Surrogate-model predictions

With ML-predicted r2SCAN+rVV10, we obtain for the Pd(100) [Fm-3m]/Zr3Ge(100) [P42/n] interface a work of separation of 4.72 J/m².